Neural-network predictions for real and hypothetical materials (not calculations)

Calculations on an amorphous SiO2/HfO2 stack with an oxide layer whose cations are 75% rubidium and 25% cerium with ML-r2SCAN meta-GGA (remark: a learned potential made the glass; this method failed a lab check; the HfO2 is largely crystalline) yield a V_t shift of -1.559 V.
Calculations on an amorphous SiO2/HfO2 stack with an oxide layer whose cations are 75% uranium and 25% strontium with ML-r2SCAN meta-GGA (remark: a learned potential made the glass; this method failed a lab check; the HfO2 is largely crystalline) yield a V_t shift of -0.350 V.